Surrogate-model predictions

formula, theory, remark, work of separation [J/m²]
Cmcm LaRh(001) on P42/mnm MgF2(100), ML-estimated r2SCAN+rVV10, this method failed a lab check: work of separation, 0.56
film of Pd(111) on MoSi-terminated Mo3Si(001) (A15 type), ML-estimated r2SCAN+rVV10, "this method has passed no lab check, and failed one on pairs that react", 4.56
Ar(111) (Fm-3m) on a LuNbO4(22-1) (C2/c) substrate, ML-estimated r2SCAN+rVV10, -, 0.17
MgAg(111) (Pm-3m) on a CaO(100) (Fm-3m) substrate, ML-estimated r2SCAN+rVV10, this method failed a lab check: work of separation, 0.84